Estimates, from a fitted model

# ML-estimated Debye temperature [K]; ML-estimated thermal conductivity k [W/(m K)]; ML-estimated enthalpy of formation from the elements [eV per atom]; ML-estimated temperature of fusion [K]; ML-estimated Young modulus [gigapascals]
C2 Ir2 Ta1: 310, 19, -0.18, 2068, 280
Mn1 Pd2: 310, 46, -0.35, 1630, 160
Sr3NiMnO6: 430, 1.8, -2.53, 1961, 170
Au0.1Pd0.9Te2: 210, 15, -0.29, 989, 72
Al2 F2 O1 Sb2 Sr2: 270, 1.9, -2.32, 1412, 80
Pd1 Pt1 Sn2: 240, 38, -0.59, 1317, 120
Al12 Fe4 Ge9 La1 Os6: 380, 3.8, -0.39, 1501, 200
Pd$_{0.6}$Pt$_{0.4}$: 270, 64, -0.02, 1839, 160